Learned estimates of DFT results for materials that may not exist.

According to ML-r²SCAN+U, triclinic Tl₇CoW₇F₄₅ (space group P1̄) (remark: without LO-TO splitting) has an ω_max(Γ) of 727 cm⁻¹.